Estimates for ideal, clean interfaces

AuZn (100) with a CaTi2O4 (001) overlayer by surrogate r2SCAN+rVV10 -> work of interfacial separation 1.73 J m⁻²
R-3m LiRhO2(0001) on P-3m1 Ba5Ta4O15(0001) by surrogate r2SCAN+rVV10 -> work of interfacial separation 2.05 J m⁻²
NdGa2 (0001) with a ZrSi2 (021) overlayer by surrogate r2SCAN+rVV10 -> work of interfacial separation 2.57 J m⁻²
Ga (001) with a PtSi (100) overlayer by surrogate r2SCAN+rVV10 -> work of interfacial separation 2.08 J m⁻²
I4/mmm La2BiO2(103) on I4/mmm TiAl3(001) by surrogate r2SCAN+rVV10 -> work of interfacial separation 1.84 J m⁻²
Ti3O (0001) with a Ta5N6 (0001) overlayer by surrogate r2SCAN+rVV10 -> work of interfacial separation 3.13 J m⁻²
Fm-3m Pt(100) on R-3m LiRhO2(10-14) by surrogate r2SCAN+rVV10 (remark: this method failed a lab check: work of separation) -> work of interfacial separation 2.1 J m⁻²
BeSe (100) with a Mo3Ge (100) overlayer by surrogate r2SCAN+rVV10 (remark: this method failed a lab check: work of separation) -> work of interfacial separation 2.21 J m⁻²
Ba2OTe (001) with a SiO2 (110) (I-42d) overlayer by surrogate r2SCAN+rVV10 -> work of interfacial separation 1.57 J m⁻²
PbO (100) with a Cu (111) overlayer by surrogate r2SCAN+rVV10 (remark: this method failed a lab check: work of separation) -> work of interfacial separation 0.78 J m⁻²
Ta (110) with a VH2 (110) overlayer by surrogate r2SCAN+rVV10 -> work of interfacial separation 4.14 J m⁻²
CdAs2O6 (10-11) with a NbTe4 (110) overlayer by surrogate r2SCAN+rVV10 (remark: this method failed a lab check: work of separation) -> work of interfacial separation 0.35 J m⁻²
P63/mmc Re(0001) on I4/mmm Ca4As2O(001) by surrogate r2SCAN+rVV10 (remark: this method failed a lab check: work of separation) -> work of interfacial separation 1.5 J m⁻²
AgGaTe2 (110) with a MoP (10-10) overlayer by surrogate r2SCAN+rVV10 (remark: this method failed a lab check: work of separation) -> work of interfacial separation 0.78 J m⁻²
BaI2 (100) with a VB (010) overlayer by surrogate r2SCAN+rVV10 (remark: this method failed a lab check: work of separation) -> work of interfacial separation 0.88 J m⁻²
CuZn(110) on MgO(001) (rock salt structure) by surrogate r2SCAN+rVV10 (remark: this method failed a lab check: a work of adhesion's change between two substrates) -> work of separation (WoS) 0.64 J m⁻²
Cu (001) on Ti-terminated Ti2AlC (0001) by surrogate r2SCAN+rVV10 (remark: this method has passed no lab check, and failed one on pairs that react) -> work of separation (WoS) 4.39 J m⁻²
CaO (100) with a Cu15Si4 (100) overlayer by surrogate r2SCAN+rVV10 (remark: this method failed a lab check: work of separation) -> work of interfacial separation 1.27 J m⁻²
SrSb2O6 (11-20) with a TlI (010) overlayer by surrogate r2SCAN+rVV10 -> work of interfacial separation 0.54 J m⁻²
P6422 TaSi2(0001) on P4/mmm Ba2Nb5O9(001) by surrogate r2SCAN+rVV10 -> work of interfacial separation 1.9 J m⁻²
La2BiO2 (103) with a TiC (100) overlayer by surrogate r2SCAN+rVV10 -> work of interfacial separation 1.24 J m⁻²
Pm-3m YAg(111) on Fm-3m LaMg3(111) by surrogate r2SCAN+rVV10 -> work of interfacial separation 2.38 J m⁻²
Au2O3 (010) with a TmIn3 (110) overlayer by surrogate r2SCAN+rVV10 (remark: this method failed a lab check: work of separation) -> work of interfacial separation 4.14 J m⁻²
NaNO3 (10-14) with a BaNb2O6 (010) overlayer by surrogate r2SCAN+rVV10 -> work of interfacial separation 0.47 J m⁻²
HfRu (100) with a BaAg2 (011) overlayer by surrogate r2SCAN+rVV10 -> work of interfacial separation 2.37 J m⁻²
I41md NbP(001) on Pnma SnS(100) by surrogate r2SCAN+rVV10 (remark: this method failed a lab check: work of separation) -> work of interfacial separation 2.61 J m⁻²
SiC2N4 (110) with a MgBr2 (0001) overlayer by surrogate r2SCAN+rVV10 -> work of interfacial separation 0.11 J m⁻²
P41212 Ti5Si4(100) on P63/mmc ScAl3C3(0001) by surrogate r2SCAN+rVV10 (remark: this method failed a lab check: work of separation) -> work of interfacial separation 3.09 J m⁻²
InGaP2 (112) [zincblende (110)] with a P (010) overlayer by surrogate r2SCAN+rVV10 -> work of interfacial separation 0.27 J m⁻²
TbMg (110) with a Tc (10-11) overlayer by surrogate r2SCAN+rVV10 -> work of interfacial separation 3.37 J m⁻²
IrF3 (10-11) with a Ta3Al2C (100) overlayer by surrogate r2SCAN+rVV10 (remark: this method failed a lab check: work of separation) -> work of interfacial separation 4.19 J m⁻²
CaWO4 (101) with a Ti2Se (100) overlayer by surrogate r2SCAN+rVV10 (remark: this method failed a lab check: work of separation) -> work of interfacial separation 0.98 J m⁻²